Machine-learning estimates for real and hypothetical materials.

crystal, space group, case, functional, remark, result
CsPbVSe4, P21/c, (100) surface, ML-r2SCAN+rVV10, -, ionization energy 4.95 eV
GaCu3, P63/mmc, "neutral Cu vacancy, Cu-rich", ML-DFT-r2SCAN, -, E_f 0.58 eV
KTaO3/YLuO3 on Ba0.5Sr0.5TiO3(001), -, -, an ML model of a dielectric-dependent hybrid with spin–orbit coupling, this method failed a lab check, valence-band offset (KTaO3 minus YLuO3) -0.49 eV
bilayer SrAsSe2F, -, -, ML-r2SCAN+rVV10, this method failed a lab check, W_sep 0.319 J/m²
Ti(10-10)–1L-MoSSe (Se side down) interface, -, -, ML-r2SCAN+rVV10 with HSE06 band edges, this method failed a lab check, φBn 1.01 eV
amorphous Al0.46Zr0.33Hf0.14B0.07Ox, -, -, ML-DFT-r2SCAN, a learned potential made the glass, static dielectric constant 14.7
In0.1875Al0.125Ga0.6875As/AlP0.3125As0.6875 heterojunction (substrate: InP(001)), -, -, ML-HSE06 with spin–orbit coupling, this method failed a lab check, conduction-band offset (AlAs0.6875P0.3125 minus In0.1875Al0.125Ga0.6875As) 0.23 eV
(10-14)-oriented Rb2BaMo2O8 surface, #166, -, ML-DFT-r2SCAN, -, E_surf 0.32 J/m²